# Estimates from a network trained on simulations for possibly hypothetical materials

Formula	Functional	Remark	Work of separation per unit area [J/m2]
film of hexagonal Zr3Al3C5(0001) on cubic CaO(100)	ML-r²SCAN+rVV10	this method failed a lab check	1.07
film of cubic CsCl(110) on rhombohedral PtCoO2(11-20)	ML-r²SCAN+rVV10	this method failed a lab check	0.72
film of cubic Ta3Al2C(100) on monoclinic ZnAs2(010)	ML-r²SCAN+rVV10	this method failed a lab check	2.20
film of orthorhombic ScAlN2(010) [wurtzite (10-10)] on hexagonal WS2(0001)	ML-r²SCAN+rVV10	this method failed a lab check	0.67
film of tetragonal Zr9S2(001) on monoclinic Ni5Ge3(001)	ML-r²SCAN+rVV10	this method failed a lab check	4.35
film of tetragonal InGaP2(100) [zincblende (110)] on cubic Au(110)	ML-r²SCAN+rVV10	this method failed a lab check	1.72
film of cubic Si(111) on cubic Si(110)	ML-r²SCAN+rVV10	this method failed a lab check	3.08
film of cubic PbTe(111) on rhombohedral InSe(0001)	ML-r²SCAN+rVV10	this method failed a lab check	0.23
film of hexagonal MoSe2(0001) on cubic La2Hf2O7(110)	ML-r²SCAN+rVV10	this method failed a lab check	0.31
film of cubic Ca(100) on cubic ZrCoBi(110)	ML-r²SCAN+rVV10	this method failed a lab check	1.67
film of monoclinic BiVO4(010) on tetragonal InGaAs2(112) [zincblende (110)]	ML-r²SCAN+rVV10	this method failed a lab check	0.62
film of tetragonal Ti5Se4(110) on cubic Au(111), lattice match 2	ML-r²SCAN+rVV10	this method failed a lab check	1.27